The following values are all machine-learning estimates of the named functional's results, rather than calculations or measurements. Some random noise has been added.

Note on the Ru(0001)/B-ended VB2(0001) (aluminium diboride structure) junction incorporating Zr impurities at 1.3e15 cm⁻² (remark: this method has passed no lab check, and failed one on pairs that react): work of separation (relaxed separated slabs minus the joined interface, per unit area, with the impurity on its preferred side) with surrogate r2SCAN+rVV10 is 5.3 J/m².
Note that the surrogate r2SCAN bulk-to-interface segregation energy for H at an interstitial site at the interface that Si(001) forms with amorphous Zr0.9Y0.1O1.95 (remark: an idealized interface; a learned potential made the glass) is -0.6 eV.
In this work, the total complex binding energy (summed formation energies of the neutral constituents minus that of the neutral cluster) for the C2ZnV cluster in germanium at the surrogate HSE06 level is about 0.9 eV.
Surrogate HSE06 | interstitial W immediately neighbouring the Ni_Ge substitutional defect in germanium | binding energy (neutral pair relative to its separate neutral parts, positive if bound) | 2.4 eV
The predicted pair binding energy (neutral charge states, negative if unbound) for the nearest-neighbour configuration of the Na_i defect and the Na_Si substitutional defect in Si3N4, using surrogate HSE06, is 5.0 eV.
The binding energy (drop in energy from two distant neutral defects to one neutral pair) that surrogate HSE06 assigns to a complex of Sb substituting for O and an extra Hf atom between lattice sites at nearest-neighbour separation in SrTiO3 is 2.81 eV.
For the pair binding energy (energy of the isolated neutral defects minus that of the neutral pair) for an interstitial Li atom and As substituting for Be side by side in wurtzite BeO, the surrogate HSE06 value is about 0.6 eV.
We report the surrogate HSE06 pair stabilization energy (energy saved by combining two neutral defects into a neutral complex) for the Sr_Si substitutional defect and the Co_i defect in adjacent positions in the SiGe, ordered as zinc blende (the real alloy is random) lattice as 2.05 eV.
Surrogate r2SCAN | In(101) on Ta-ended TaB2(0001) (aluminium diboride structure) with 12.1 H atoms per square nanometre trapped beneath the film (remark: not checked against measurements) | work of separation after relaxation | 0.6 J/m2
Checked the surrogate HSE06 neutral-state binding energy for the first-neighbour pair formed by As on the Ge sublattice and one S atom in an interstitial position in germanium and got 0.5 eV.
Evaluating the neutral-pair binding energy (positive when the pair is more stable than its separate neutral parts) for germanium containing Cu at a site normally held by Ge and substitutional Co on the Ge site as nearest neighbours with surrogate HSE06 gives -0.1 eV.
